These calculated values have been blurred a little, so none is exact.

In this work, the binding energy (positive if they attract) (Hf_In(+1) + Hf_In(+1) → Hf_In–Hf_In(+2)) for Hf on In's site next to Hf on In's site in InGaZnO4 (P2/m, an ordered alloy) at the approximate PBE0 level is -0.2 eV.
Estimated metastable transition level below conduction band (+1/0) for V_O–V_O in hexagonal germanium dioxide (approximate HSE06): 3.7 eV.
The approximate PBE0 binding energy (positive if they attract) (Ga_Hf(0) + Ga_Hf(0) → Ga_Hf–Ga_Hf(0)) for Ga_Hf–Ga_Hf in ordered Hf0.5Zr0.5O2 (Pc, an ordered alloy) (remark: the host may rearrange around Ga_Hf–Ga_Hf(0)) is about 1.2 eV.
Result for Hf_Al–V_La in rhombohedral lanthanum aluminate (R-3c) (remark: the host may rearrange around Hf_Al–v_La(0)), approximate HSE06 level, binding energy (positive if they attract) (between neutral defects): about 5.63 eV.
Next is a Ca_In center in bixbyite indium oxide (remark: the host may rearrange around Ca_In(+1)), where approximate PBE0 puts the transition level above valence band (+1/0) at 0.83 eV.
The approximate r2SCAN number for the energy relative to the main interface site (in place of Si, in the interior of Si0.5Ge0.5) of Mg replacing Ge or Si at the interface between Si0.5Ge0.5 and the Si(001) substrate (1.69×10¹⁴ per cm²) (remark: the alloy is an ordered stand-in) is -0.06 eV.
When the Si0.5Ge0.5/Si(110) interface containing Br interstitials (1.19×10¹⁴ per cm²) (remark: another sort of site lies lower; the alloy is an ordered stand-in) is treated with approximate r2SCAN, the segregation energy (from the interior of Si0.5Ge0.5) is about 0.0 eV.
Note that the approximate HSE06 + SOC hole barrier from the first layer into the second for the ZnTe0.9375S0.0625–InSb0.3125P0.6875 heterointerface, strained to InAs (110) is about -0.4 eV.
